Machine-learning estimates, not calculations

Task: estimate the ML-predicted HSE06 result for the In_Hf-Li_Hf complex in polar orthorhombic HfO2 (space group Pca21).
Answer: binding energy (positive if they attract) (between neutral defects) 0.95 eV

Q: What does ML-HSE06 give for a C_Al substitution next to a K_i interstitial in α-Al2O3?
A: The binding energy (positive if they attract) (C_Al(-2) + K_i(+1) → C_Al–K_i(-1)) is 2.17 eV.